Calculated results with some random noise added

With approximate HSE06, we obtain for substitutional germanium on the carbon sublattice next to substitutional oxygen on the carbon sublattice in diamond a neutral-state association energy of 2.45 eV.

With approximate HSE06, we obtain for N on As's site next to a vacancy of As in zinc-blende GaAs (remark: N_As–v_As can rearrange into a lower defect; v_As can rearrange into a lower defect) a binding energy (positive if they attract) (N_As(0) + v_As(+3) → N_As–v_As(+3)) of -0.2 eV.

Calculations on a complex of a C_Ga substitution and S at a N site in wurtzite GaN with approximate HSE06 yield a fixed-charge binding energy (q = +1) of 1.23 eV.

With approximate HSE06, we obtain for a defect pair of a vanadium-on-silicon substitution and the carbon vacancy in 4H-carborundum [P6₃mc] a binding energy of the complex for vanadium_Si⁰ + V_C⁺¹ ⇌ (vanadium_Si-V_C)⁺¹ (positive = bound) of 2.39 eV.

Calculations on a P_Ge substitution paired with a vacant O site in quartz-type GeO2 with approximate HSE06 (remark: P_Ge–v_O(+3) has rearranged away from the named sites; P_Ge–v_O(+3) may not be converged) yield an association energy for P_Ge(+1) + v_O(+2) → P_Ge–v_O(+3) of -1.22 eV.

With approximate HSE06, we obtain for the first-neighbour pair formed by one Sn atom in place of a host Si atom and the H interstitial in diamond cubic Si an equilibrium binding energy at mid-gap of 0.15 eV.

Calculations on the nearest-neighbour configuration of the Hf vacancy and an interstitial Li atom in monoclinic HfO2 with approximate HSE06 (remark: the host may rearrange around v_Hf(-2)) yield a binding energy of the -1 complex of 3.35 eV.

Calculations on C on O's site next to Ga on Zr's site in monoclinic ZrO2 with approximate HSE06 (remark: the host may rearrange around C_O(+4)) yield a pair binding energy at total charge +3 of 3.2 eV.

Calculations on F on O's site next to N on O's site in orthorhombic Si2N2O with approximate HSE06 (remark: F_O–N_O(-2) has rearranged away from the named sites) yield a binding energy (positive if they attract) (F_O(-1) + N_O(-1) → F_O–N_O(-2)) of -0.96 eV.

Calculations on N replacing an O atom next to interstitial F in c-In2O3 with approximate HSE06 (remark: N_O–F_i(+4) can rearrange into a lower defect; N_O–F_i(+4) may not be converged; N_O–F_i can rearrange into a lower defect; F_i can rearrange into a lower defect) yield a binding energy (positive if they attract) (N_O(+4) + F_i(0) → N_O–F_i(+4)) of 1.05 eV.

Calculations on a nearest-neighbor pair of interstitial Na and C on the O site in α-quartz SiO2 with approximate HSE06 yield a stabilization energy of the pair in C_O(-1) + Na_i(+1) → C_O–Na_i(0) of 2.02 eV.

Calculations on substitutional indium on the zinc sublattice next to a V_Zn vacancy in sphalerite ZnSe with approximate HSE06 (remark: the host may rearrange around In_Zn–v_Zn(+1)) yield a reaction energy gain for In_Zn(+1) + v_Zn(0) → In_Zn–v_Zn(+1) of 0.57 eV.